# Machine-learning estimates for possibly hypothetical materials (not first-principles results)

Compound & Functional & Remark & Density (d) [g cm⁻³] \\
\hline
amorphous Hf-Zr-Si-O (cation ratio Hf:Zr:Si = 61:21:18) & ML-r2SCAN+rVV10 & a learned potential made the glass & 7.35 \\